Estimated by a model fitted to DFT

[ML-predicted r2SCAN] WSe2, interstitial Cu [+1], bulk 2H: migration barrier = 0.61 eV
[ML-HSE06] diamond-cubic Ge, complex of Li on the Ge sublattice and the F_i defect at nearest-neighbour separation: binding energy (Fermi level at mid-gap) = 1.17 eV
[surrogate HSE06] bixbyite Y2O3, one Co atom in an interstitial position and Li at an interstitial site on neighbouring sites: binding energy of the pair in charge state +2 = -0.17 eV
[ML-HSE06] alpha-quartz SiO2, nearest-neighbour pair of a single C interstitial and one H atom in an interstitial position (remark: shallow levels aren't counted): +1/0 level relative to the VBM = 3.87 eV
[estimated HSE06] monoclinic Ga2O3, complex of substitutional Br on the O sublattice and an extra, interstitial O atom (remark: shallow levels aren't counted): (+1/-1) level measured from the valence band maximum = 2.52 eV
[ML-HSE06] w-AlN, Cl substituting for N next to Ta substituting for Al: binding energy associated with Cl_N(0) + Ta_Al(-1) → Cl_N–Ta_Al(-1) = 2.07 eV
[surrogate HSE06] zinc-blende GaAs in F-43m, calcium in place of one gallium atom paired with a gallium vacancy (remark: shallow levels aren't counted): transition level above valence band (-3/-4) = 1.18 eV
[ML-estimated HSE06] monoclinic ZrO2 in P21/c, V_Zr vacancy beside substitutional C on the O sublattice: binding energy (positive if they attract) (C_O(+6) + v_Zr(-4) → C_O–v_Zr(+2)) = 6.16 eV
[surrogate r2SCAN] quartz-type GeO2, diffusing N interstitials in charge state -3: migration energy = 1.53 eV
[estimated HSE06] HfZrO4 in Pc, complex of Ag on the Hf site and Sr replacing a Zr atom, an ordered alloy: binding energy of the pair in charge state -5 = -0.62 eV
[surrogate HSE06] α-Al2O3, Ga on Al's site next to interstitial Fe (remark: shallow levels aren't counted): transition level above valence band (-1/-2) = 7.25 eV
[estimated HSE06] silicon, Ti on Si's site next to interstitial Cr: stabilization energy of the pair in Ti_Si(0) + Cr_i(+1) → Ti_Si–Cr_i(+1) = 0.34 eV
[estimated HSE06] hexagonal La2O3, Ga_La-O_i complex: binding energy (positive if they attract) (Ga_La(0) + O_i(-2) → Ga_La–O_i(-2)) = 0.61 eV
[ML-predicted HSE06] monoclinic HfO2 in P21/c, 1NN complex of Al occupying one Hf site with a vacancy left by a missing Hf atom: fixed-charge binding energy (q = 0) = 1.17 eV
[ML-predicted HSE06] rutile SnO2, Si substituting for O in the first coordination shell of Sb occupying one Sn site (remark: shallow levels aren't counted): position of the +3/+1 level above the VBM = 1.79 eV
[estimated HSE06] diamond, As substituting for C paired with an extra, interstitial Cl atom: neutral-state association energy = 2.28 eV